Estimated by a model fitted to DFT

Within ML-predicted r2SCAN+rVV10, the Fe$_{3}$C(110) (Pnma)/Mg(10$\bar{1}$0) (P6$_{3}$/mmc) interface is found to have a separation work of 1.9 J m⁻².